crystal  method  remark  result
P63/mmc GaS(0001) on R-3c LaAlO3(01-12)  ML-r²SCAN+rVV10  this method failed a lab check  separation work 0.36 J/m2
β-Al1.5In0.25Ga0.25O3/β-Al0.75In0.25GaO3 interface (substrate: β-Al0.25Ga1.75O3(001))  an ML model of a dielectric-dependent hybrid + SOC  this method failed a lab check  conduction-band offset (β-Al0.75In0.25GaO3 minus β-Al1.5In0.25Ga0.25O3) -0.44 eV